Rough figures, taken from calculations and perturbed at random

At the approximate HSE06 level, N on Se's site next to Ta on W's site in 2H-WSe2 (space group P63/mmc) shows a pair binding energy (energy cost of separating the pair) for N_Se⁰ + Ta_W⁻ → (N_Se-Ta_W)⁻ of 0.23 eV.